Estimates for ideal, clean interfaces

At the ML-estimated r2SCAN+rVV10 level, monoclinic V$_2$O$_5$(001) covered by cubic Cs$_2$TeCl$_6$(111) shows a work of separation of 0.21 J m-2. At the ML-estimated r2SCAN+rVV10 level, fluorite-type PrH$_2$(111) covered by cubic LaRu$_2$(111) shows a work of separation of 1.92 J m-2. At the ML-estimated r2SCAN+rVV10 level, a film of Na(110) on OsO$_2$(101) (rutile type) (remark: this method has passed no lab check, and failed one on pairs that react) shows a work of separation of 1.68 J m-2. At the ML-estimated r2SCAN+rVV10 level, orthorhombic BaI$_2$(001) covered by cubic HfW$_2$(111) (remark: this method failed a lab check: work of separation) shows a work of separation of 1.15 J m-2. At the ML-estimated r2SCAN+rVV10 level, rhombohedral Pt$_3$Te$_4$(0001) covered by orthorhombic Cu$_3$Sn(100) shows a work of separation of 0.8 J m-2. At the ML-estimated r2SCAN+rVV10 level, perovskite CaSnO$_3$(010) covered by hexagonal CuScO$_2$(11$\bar{2}$0) shows a work of separation of 1.8 J m-2. At the ML-estimated r2SCAN+rVV10 level, c-BN(100) covered by orthorhombic GeS(100) shows a work of separation of 2.28 J m-2. At the ML-estimated r2SCAN+rVV10 level, cubic ZrN(100) covered by hexagonal CuS(0001) shows a work of separation of 2.22 J m-2.